{"compound": "largely disordered PbTa in contact with a-ZrO2", "method": "ML-r²SCAN", "remark": "a learned potential made the glass; this method failed a lab check", "effective work function [eV]": 3.9}
{"compound": "Rh2CuS4", "space_group": "No. 227", "system": "(100) face", "method": "an ML model of the study of adsorption in HSE06+D4 (starting from r²SCAN+rVV10's structures)", "H adsorption energy (HSE06+D4) [eV]": -0.8}
{"compound": "Si0.98Sc0.02O1.57N0.28 glass", "method": "an ML model of a learned potential", "volumetric mass density [g/cm³]": 2.4}
{"compound": "ZnGeAs2", "space_group": "I-42d", "system": "V on Zn's site", "method": "ML-HSE06", "remark": "further charges may be stable", "donor level (+/0) above Ev [eV]": 0.5}
{"compound": "film of Co (0001) on C54-structured TiSi2 (111)", "method": "ML-r²SCAN+rVV10", "remark": "this method failed a lab check", "ideal work of separation [J/m^2]": 3.6}
{"compound": "amorphous Se47Ca39K14 oxide", "method": "ML-r²SCAN+rVV10", "remark": "a learned potential made the glass", "tensile modulus [GPa]": 40}
{"compound": "monolayer Bi2Te3 on HfN(100)", "method": "ML-r²SCAN+rVV10", "unrelaxed interfacial cleavage energy [J/m^2]": 1.4}
{"compound": "SrCs2Br4", "space_group": "No. 139", "method": "ML-r²SCAN", "B0 [GPa]": 15}
{"compound": "Ba3Al2P4", "space_group": "Pnnm", "method": "ML-r²SCAN+rVV10", "remark": "without LO-TO splitting", "highest-frequency Γ mode without LO–TO splitting [cm⁻¹]": 420}
{"compound": "S2O5", "space_group": "No. 4", "method": "ML-r²SCAN", "me* [m₀]": 5}
{"compound": "La2O3–ZrO2 glass (56.2 mol% La2O3, 43.8 mol% ZrO2)", "method": "ML-r²SCAN+rVV10", "remark": "a learned potential made the glass", "tensile modulus [GPa]": 90}
{"compound": "orthorhombic CuTe (001)/CaFe2O4-type SrIn2O4 (101), coincidence cell 4", "method": "ML-r²SCAN+rVV10 with HSE06 band edges", "remark": "this method failed a lab check", "n-type Schottky barrier [eV]": 1.2}